README: all listed values are machine-learned estimates of what the stated method would give and should not be cited as calculations or measurements. Some random noise has been added.

The surrogate r2SCAN data give the minimum segregation energy (interface minus semiconductor interior, at the most favourable site) for the ScRu/Si(111) interface with the P_Si substitutional defect (remark: an idealized interface) as -0.6 eV.
The short answer is that the surrogate r2SCAN segregation energy (best interface site versus semiconductor bulk, negative values favour pile-up) for the PdGe/Si(111) heterointerface hosting one Cl atom in an interstitial position (remark: an idealized interface) is -2.4 eV.
Surrogate r2SCAN | the Mg-on-Ge substitution located at the Ge(001)/amorphous Ti0.8Zr0.2O2 boundary (remark: an idealized interface; a learned potential made the glass) | interfacial segregation energy (energy at the preferred interface site, taking the semiconductor interior as zero) | about -2.6 eV
Next is an interface between amorphous La0.8Si0.2O1.6 and Si(001) containing the Sb_Si substitutional defect (remark: an idealized interface; a learned potential made the glass), where surrogate r2SCAN puts the dopant segregation energy (best interface site relative to the semiconductor interior, negative if the interface is preferred) at 0.0 eV.
With the surrogate r2SCAN functional, the segregation energy (energy change on moving the dopant from inside the semiconductor to its most stable interface site) for Mo2C on SiGe(001) with Ag at an interstitial site at the interface (remark: an idealized interface) works out to -2.2 eV.
The surrogate r2SCAN result for the dopant segregation energy (positive if the dopant prefers the semiconductor interior to every interface site) of one C atom in an interstitial position at the Si(110) face beneath a layer of YRh5 (relaxed from COD 1523668) (remark: an idealized interface) is -2.41 eV.
The surrogate r2SCAN result for the best-site segregation energy (interface minus semiconductor interior) of Be on a host lattice site at the interface that Si(001) forms with TiAl3 (D022) (remark: an idealized interface) is -1.7 eV.
Checked the surrogate r2SCAN interfacial segregation energy for one Fe atom in an interstitial position at the plane of contact between CoSi (FeSi type) and Si(110) (remark: an idealized interface) and got -2.7 eV.
Entry for an extra Pd atom between lattice sites at the buried interface of Rh (fcc)-covered Ge(001) (remark: an idealized interface): surrogate r2SCAN interface segregation energy = about -2.0 eV.
Evaluating the segregation energy (final minus initial energy as the dopant leaves the semiconductor interior for the best interface site) for the Zn_Si substitutional defect at the plane of contact between amorphous In0.9P0.1O1.6 and Si(001) (remark: an idealized interface; a learned potential made the glass) with surrogate r2SCAN gives -0.56 eV.
For reference, the surrogate r2SCAN interfacial dopant segregation energy for ZrSi2 on Ge(111) with the W_i defect at the interface (remark: an idealized interface) is -2.4 eV.
